Please note that all values here are machine-learned estimates of the indicated method's results, not actual calculations or measurements. Some random noise has been added.

When YF<sub>3</sub>(010) coated with TiAl(101), with 9.9 atoms/nm² of manganese at the boundary (remark: not checked against measurements) is treated with surrogate DFT (r2SCAN), the relaxed work of adhesion is 0.6 J m⁻².
Density functional theory with surrogate DFT (r2SCAN) puts the relaxed work of separation for Mg(0001)/W-ended W<sub>2</sub>B(001) with fluorine at 2/3 monolayer coverage between film and substrate (remark: not checked against measurements) at 2.5 J m⁻².
Surrogate r2SCAN+rVV10 predicts the interfacial work of separation for the Al<sub>3</sub>Sc(111)/TiSi(001) interface with 0.60 ML of oxygen (remark: this method has passed no lab check, and failed one on pairs that react) to be about 1.2 J m⁻².
Based on surrogate DFT (r2SCAN), the work of separation (relaxed separated slabs minus the joined interface, per unit area, with the impurity on its preferred side) for a film of W(110) on NbB(010) with hydrogen impurities at 1.1e15 cm⁻² at the interface (remark: not checked against measurements) is estimated at 3.7 J m⁻².
The surrogate DFT (r2SCAN) value of the work of adhesion (energy per area to part the interface into relaxed surfaces, leaving the impurity where the energy is lower) for the Bi(0001)-on-LaScO<sub>3</sub>(010) interface carrying 9.9 atoms/nm² of zirconium (remark: not checked against measurements) is 1.9 J m⁻².
Within the surrogate r2SCAN+rVV10 approximation, the work of separation (relaxed, with the impurity staying on whichever surface gives the lower energy) for an interface holding 0.22 ML of sulfur between Cu(111) and TiSi-ended Ti<sub>5</sub>Si<sub>3</sub>(0001) (remark: this method has passed no lab check, and failed one on pairs that react) takes the value 1.61 J m⁻².
